These calculated values have been blurred a little, so none is exact.

The approximate r²SCAN+rVV10 with HSE06 band edges prediction for the conduction band offset Ec(film) − Ec(substrate) of a tetragonal GeO2(100)/hexagonal Si3N4(11-20) junction is about -2.1 eV.
The approximate r²SCAN+rVV10 with HSE06 band edges conduction band offset Ec(film) − Ec(substrate) for a SrN2O6(100)/SrTe(100) junction is about -1.43 eV.
We report the approximate r²SCAN+rVV10 with HSE06 band edges conduction band offset Ec(film) − Ec(substrate) for I4/mmm Ba4As2O(101) on R-3m Ba2PCl(0001) as about -0.4 eV.
When Cc Cu2GeS3(010) on Pnma GdGaO3(100) (remark: 4f levels left out) is treated with approximate r²SCAN+rVV10 with HSE06 band edges, the conduction band offset Ec(film) − Ec(substrate) is -0.67 eV.
Evaluating the conduction band offset Ec(film) − Ec(substrate) for P-3m1 Cs2PtC2(11-20) on P42/mnm MgF2(101) with approximate r²SCAN+rVV10 with HSE06 band edges gives -1.85 eV.
Note that the approximate r²SCAN+rVV10 with HSE06 band edges conduction band offset Ec(film) − Ec(substrate) for a CdGeAs2(101)/Cu2HgSiTe4(001) junction is about -0.70 eV.
Applied to a Ca2V2O7(101)/Ta2O5(111) junction, approximate r²SCAN+rVV10 with HSE06 band edges gives the conduction band offset Ec(film) − Ec(substrate) as -0.15 eV.
Estimated conduction band offset Ec(film) − Ec(substrate) for an YF3(010)/PbF4(001) junction (approximate r²SCAN+rVV10 with HSE06 band edges): 8.54 eV.
According to approximate r²SCAN+rVV10 with HSE06 band edges, the conduction band offset Ec(film) − Ec(substrate) for a Te(10-10)/Ba2In2O5(100) junction equals about 0.7 eV.
With the approximate r²SCAN+rVV10 with HSE06 band edges functional, the conduction band offset Ec(film) − Ec(substrate) for a cubic CuI(110)/CaB2O4(001) junction works out to -2.23 eV.
The short answer is that the approximate r²SCAN+rVV10 with HSE06 band edges conduction band offset Ec(film) − Ec(substrate) for a ZnAs2(100)/ZnSe(100) junction is -1.29 eV.
As for a Na2Te(111)/TiS3(001) junction, the conduction band offset Ec(film) − Ec(substrate) with approximate r²SCAN+rVV10 with HSE06 band edges comes out at 2.32 eV.
[approximate r²SCAN+rVV10 with HSE06 band edges] The conduction band offset Ec(film) − Ec(substrate) for a CdZnTe2(001) [zincblende (100)]/tetragonal PbTiO3(100) junction is about 0.33 eV.
As for a Bi2Se3O10(100)/Si3Ge(110) [diamond structure (100)] junction, the conduction band offset Ec(film) − Ec(substrate) with approximate r²SCAN+rVV10 with HSE06 band edges comes out at 2.7 eV.
[approximate r²SCAN+rVV10 with HSE06 band edges] The conduction band offset Ec(film) − Ec(substrate) for an Y2O3(110)/cubic CdSe(110) junction is about 2.8 eV.
With the approximate r²SCAN+rVV10 with HSE06 band edges functional, the conduction band offset Ec(film) − Ec(substrate) for a Lu2SiO5(20-1)/CaBr2(010) junction works out to about -0.01 eV.
System: an InGaP2(100) [zincblende (110)]/ZnAl2S4(110) junction; functional: approximate r²SCAN+rVV10 with HSE06 band edges; conduction band offset Ec(film) − Ec(substrate): about 0.12 eV.
According to approximate r²SCAN+rVV10 with HSE06 band edges, the conduction band offset Ec(film) − Ec(substrate) for a MoSe2(0001)/InPO4(001) junction equals about -2.2 eV.
